Approximate values from a learned model for possibly hypothetical materials (not simulated directly)

Within ML-r2SCAN with HSE06 band edges, a nitrogen substitutional on oxygen (NO) in Pr2MgO4 (P4_122, #91) (in the growth that favours it most) (remark: further charges may be stable) is found to have a formation energy with Fermi level at valence band top (charge +1) of 0.44 eV.
Within ML-r2SCAN+rVV10 with HSE06 band edges, a vanadium substitutional on tin in SnCdAg2Se3S (Cm, #8) (in the growth that favours it most) (remark: further charges may be stable) is found to have a formation energy with Fermi level at valence band top (charge +1) of 1.04 eV.
A lanthanum substitutional on strontium (LaSr) in MgSrB2O5 (P2_1/c, #14) (in the growth that favours it most) was studied in ML-r2SCAN with HSE06 band edges (remark: further charges may be stable), where its formation energy with Fermi level at valence band top (charge +1) equals -3.64 eV.
A gadolinium substitutional on calcium (GdCa) in cotunnite-type calcium fluoride (in the growth that favours it most) was studied in ML-r2SCAN with HSE06 band edges (remark: further charges may be stable), where its formation energy with Fermi level at valence band top (charge +1) equals -5.77 eV.
Within ML-r2SCAN+rVV10 with HSE06 band edges, a fluorine substitutional on sulfur (FS) in ordered GeSe0.25S0.75 (P-1, #2) (in the growth that favours it most) (remark: further charges may be stable) is found to have a formation energy with Fermi level at valence band top (charge +1) of 0.49 eV.
Within ML-r2SCAN with HSE06 band edges, an indium substitutional on oxygen (InO) in boron arsenate (BAsO4) (P3_121, #152) (in the growth that favours it most) (remark: further charges may be stable) is found to have a formation energy with Fermi level at valence band top (charge +1) of 1.47 eV.
Within ML-r2SCAN+rVV10 with HSE06 band edges, P on Si's site in SiS2 (I-42d) (in the growth that favours it most) (remark: further charges may be stable) is found to have a formation energy with Fermi level at valence band top (charge +1) of -1.41 eV.
A silicon substitutional on phosphorus (SiP) in Dy4Ge8Bi3P21 (P1, #1) (in the growth that favours it most) was studied in ML-r2SCAN with HSE06 band edges (remark: further charges may be stable), where its formation energy with Fermi level at valence band top (charge +1) equals 1.39 eV.
Within ML-r2SCAN+rVV10 with HSE06 band edges, a praseodymium substitutional on cadmium (PrCd) in CdAcCsSe3 (Cmcm, #63) (in the growth that favours it most) (remark: further charges may be stable) is found to have a formation energy with Fermi level at valence band top (charge +1) of -0.34 eV.
Within ML-r2SCAN with HSE06 band edges, a lithium substitutional on beryllium (LiBe) in AlBeLa3S7 (P6_3, #173) (in the growth that favours it most) (remark: further charges may be stable) is found to have a formation energy with Fermi level at valence band top (charge +1) of 0.83 eV.
Within ML-r2SCAN with HSE06 band edges, Sb on Mg's site in MgSb2O6 (P-31m) (in the growth that favours it most) (remark: further charges may be stable) is found to have a formation energy with Fermi level at valence band top (charge +1) of -2.05 eV.
Within ML-r2SCAN+rVV10 with HSE06 band edges, an aluminum substitutional on zinc (AlZn) in ZnBa2Sb2 (Ibam, #72) (in the growth that favours it most) (remark: further charges may be stable) is found to have a formation energy with Fermi level at valence band top (charge +1) of -0.30 eV.
Within ML-r2SCAN+rVV10 with HSE06 band edges, a fluorine substitutional on selenium (FSe) in YPSe3S (P-1, #2) (in the growth that favours it most) (remark: further charges may be stable) is found to have a formation energy with Fermi level at valence band top (charge +1) of 0.42 eV.
Cu on In's site in CaIn2O4 (Pnma) (in the growth that favours it most) was studied in ML-r2SCAN with HSE06 band edges (remark: further charges may be stable), where its formation energy with Fermi level at valence band top (charge +1) equals 0.07 eV.
Within ML-r2SCAN+rVV10 with HSE06 band edges, a fluorine substitutional on sulfur (FS) in Sr6SeS5 (C2/m, #12) (in the growth that favours it most) (remark: further charges may be stable) is found to have a formation energy with Fermi level at valence band top (charge +1) of -2.14 eV.
Within ML-r2SCAN with HSE06 band edges, a nitrogen substitutional on oxygen (NO) in barium dititanate (BaTi2O5) (Pnma, #62) (in the growth that favours it most) (remark: further charges may be stable) is found to have a formation energy with Fermi level at valence band top (charge +1) of 0.54 eV.
C on P's site in CdZnGe2P4 (I-4) (in the growth that favours it most) was studied in ML-r2SCAN with HSE06 band edges (remark: further charges may be stable), where its formation energy with Fermi level at valence band top (charge +1) equals 3.44 eV.
Within ML-r2SCAN with HSE06 band edges, an interstitial hydrogen atom (H_i) in cobalt triarsenide (CoAs3) (Im-3, #204) (in the growth that favours it most) (remark: further charges may be stable) is found to have a formation energy with Fermi level at valence band top (charge +1) of 1.74 eV.
Within ML-r2SCAN with HSE06 band edges, a nitrogen substitutional on sulfur (NS) in Ca2P2S6 (P2_1/c, #14) (in the growth that favours it most) (remark: further charges may be stable) is found to have a formation energy with Fermi level at valence band top (charge +1) of 1.89 eV.
Within ML-r2SCAN+rVV10 with HSE06 band edges, Te on Se's site in Cd4SeTe3 (R3m) (in the growth that favours it most) (remark: further charges may be stable) is found to have a formation energy with Fermi level at valence band top (charge +1) of 0.39 eV.
Within ML-r2SCAN+rVV10 with HSE06 band edges, a cobalt substitutional on calcium (CoCa) in Ca4Sb2O (I4/mmm, #139) (in the growth that favours it most) (remark: further charges may be stable) is found to have a formation energy with Fermi level at valence band top (charge +1) of 1.46 eV.
An interstitial hydrogen atom (H_i) in ordered In0.5Al0.5P (I-42d, #122) (in the growth that favours it most) was studied in ML-r2SCAN with HSE06 band edges (remark: further charges may be stable), where its formation energy with Fermi level at valence band top (charge +1) equals 0.75 eV.
Within ML-r2SCAN with HSE06 band edges, a chlorine substitutional on oxygen (ClO) in barium yttrium oxide (BaY2O4) (Pnma, #62) (in the growth that favours it most) (remark: further charges may be stable) is found to have a formation energy with Fermi level at valence band top (charge +1) of -1.72 eV.
An oxygen substitutional on arsenic (OAs) in silicon arsenide (SiAs) (C2/m, #12) (in the growth that favours it most) was studied in ML-r2SCAN+rVV10 with HSE06 band edges (remark: further charges may be stable), where its formation energy with Fermi level at valence band top (charge +1) equals 2.49 eV.
Within ML-r2SCAN+rVV10 with HSE06 band edges, a nickel substitutional on magnesium (NiMg) in ordered MgBr0.5Cl1.5 (R-3m, #166) (in the growth that favours it most) (remark: further charges may be stable) is found to have a formation energy with Fermi level at valence band top (charge +1) of -0.29 eV.
A fluorine substitutional on sulfur (FS) in ullmannite-type IrBiS (in the growth that favours it most) was studied in ML-r2SCAN with HSE06 band edges (remark: further charges may be stable), where its formation energy with Fermi level at valence band top (charge +1) equals 1.21 eV.
A lanthanum substitutional on barium (LaBa) in AgBa2TeO6 (I4/m, #87) (in the growth that favours it most) was studied in ML-r2SCAN with HSE06 band edges (remark: further charges may be stable), where its formation energy with Fermi level at valence band top (charge +1) equals -0.91 eV.
A silicon substitutional on gallium (SiGa) in gallium sesquisulfide (Ga2S3) (Imm2, #44) (in the growth that favours it most) was studied in ML-r2SCAN with HSE06 band edges (remark: further charges may be stable), where its formation energy with Fermi level at valence band top (charge +1) equals -0.40 eV.
A magnesium substitutional on aluminum (MgAl) in strontium dialuminate (SrAl4O7) (C2/c, #15) (in the growth that favours it most) was studied in ML-r2SCAN with HSE06 band edges (remark: further charges may be stable), where its formation energy with Fermi level at valence band top (charge +1) equals 2.42 eV.
Within ML-r2SCAN+rVV10 with HSE06 band edges, a vacancy on the lanthanum sublattice (VLa) in SnLa4Te7 (P-3m1, #164) (in the growth that favours it most) (remark: further charges may be stable) is found to have a formation energy with Fermi level at valence band top (charge +1) of 1.77 eV.
Ga vacancy in Sr5Ga2Sb6 (Pbam) (in the growth that favours it most) was studied in ML-r2SCAN+rVV10 with HSE06 band edges (remark: further charges may be stable), where its formation energy with Fermi level at valence band top (charge +1) equals 0.83 eV.
Within ML-r2SCAN+rVV10 with HSE06 band edges, a fluorine substitutional on tellurium (FTe) in InSiTe3 (C2/m, #12) (in the growth that favours it most) (remark: further charges may be stable) is found to have a formation energy with Fermi level at valence band top (charge +1) of 0.25 eV.